Compound; Functional; Remark; Formation energy [eV per atom]
a-Te0.37Al0.35Y0.28O1.685; ML-DFT-r2SCAN; a learned potential made the glass; -2.61
amorphous Si90Y5Sc5 oxide; ML-DFT-r2SCAN; a learned potential made the glass; -2.98
a-Ta0.69La0.31O2.19; ML-DFT-r2SCAN; a learned potential made the glass; -3.14
a-As43S40Sb17; ML-r2SCAN+D3; a learned potential made the glass; -0.03
a-As22Ga23S39Se9Si7; ML-r2SCAN+D3; a learned potential made the glass; -0.42
a-Si0.66Y0.2Ta0.14O1.97; ML-DFT-r2SCAN; a learned potential made the glass; -3.08
a-Si0.5Mg0.26La0.18Al0.06O1.62; ML-DFT-r2SCAN; a learned potential made the glass; -3.11
a-Rb9Se39Si30Te22; ML-r2SCAN+D3; a learned potential made the glass; -0.38
a-GaAlYOxNy (Ga:Al:Y = 56:25:19, O:N = 94:6); ML-DFT-r2SCAN; a learned potential made the glass; -2.64
a-Al0.59Ti0.41O1.705; ML-DFT-r2SCAN; a learned potential made the glass; -3.03
amorphous Ge39Al36Y25 oxide; ML-DFT-r2SCAN; a learned potential made the glass; -2.87
a-Ge17O41Sb11Te31; ML-r2SCAN+D3; a learned potential made the glass; -0.72